LaSb in F-43m, La_Sb–Sb_La double antisite, charge: 0 by ML-r2SCAN+rVV10 → antisite pair formation energy (nearby sites) 4.48 eV